{"formula": "C9H7CrO3", "sg": "No. 2", "case": "native oxygen interstitial (O(i))", "xc": "ML-HSE", "remark": "further charges may be stable", "(0/−1) defect level above the top of the valence band [eV]": 2.31}
{"formula": "La4PN2Te2", "sg": "No. 12", "case": "nitrogen vacancy (V(N))", "xc": "ML-HSE", "remark": "further charges may be stable", "(0/−1) defect level above the top of the valence band [eV]": 1.22}
{"formula": "diamond (C)", "case": "hydrogen in an interstitial position (H(i))", "xc": "ML-r2SCAN with HSE06 band edges", "remark": "further charges may be stable", "(0/−1) defect level above the top of the valence band [eV]": 3.47}
{"formula": "manganese hafnium zirconium oxide (MnHf14ZrO32)", "sg": "No. 1", "case": "hafnium vacancy (V(Hf))", "xc": "ML-r2SCAN with HSE06 band edges", "remark": "further charges may be stable", "(0/−1) defect level above the top of the valence band [eV]": 1.41}